Machine-learning estimates, not calculations

Crystal; Space group; System; Theory; Result
C; -; O on interstitial sites in charge state +2, diamond-cubic; estimated r2SCAN; diffusion barrier 4.27 eV
Sc2O3; Ia-3; Cu migration by the interstitial mechanism, bixbyite, charge +1; estimated HSE06; energy barrier for diffusion (excluding formation) 1.07 eV
monoclinic HfO2; -; N on interstitial sites in the +3 charge state; ML-predicted HSE06; migration barrier 1.92 eV
BN; P63/mmc; migration of interstitial Cd, hexagonal, charge +1; estimated HSE06; energy barrier for diffusion (excluding formation) 0.25 eV